Estimated by a model fitted to DFT

monoclinic Ga2O3, one Be atom in place of a host Ga atom immediately neighbouring a single Ni interstitial; estimated HSE06; binding energy (attraction positive) for Be_Ga(-1) + Ni_i(0) → Be_Ga–Ni_i(-1) 0.58 eV
HfO2 (Pca21), interstitial manganese beside magnesium replacing a hafnium atom; ML-estimated HSE06; neutral-state association energy 5.87 eV
β-Si3N4, complex of aluminum replacing a silicon atom and an iron atom at an interstitial site; surrogate HSE06; binding energy (positive if they attract) (between neutral defects) 3.42 eV
α-quartz SiO2, Se_O-Fe_i pair; estimated HSE06; pair binding energy for a Fermi level at the valence band's top -1.3 eV